# A fitted model's guesses for materials that may not exist

crystal & space group & theory & result \\
\hline
Ga$_2$RuTi$_3$ & No. 194 & ML-r2SCAN meta-GGA & interband contribution to ε$_2$ at 3 eV 17.8 \\
Cs$_6$SrCa$_3$Mn$_2$Cl$_{18}$ & No. 15 & ML-r²SCAN+rVV10 shifted to the HSE06 gap & refractive index at 589 nm for light polarized along c 1.68 \\
Sm2YAu3Sb4 & I-42d & ML-r2SCAN meta-GGA & phonon band centre 104 cm⁻¹ \\
Ba$_4$Sn$_2$Ce$_3$ & No. 12 & ML-r2SCAN meta-GGA & current spin polarisation P 0 % \\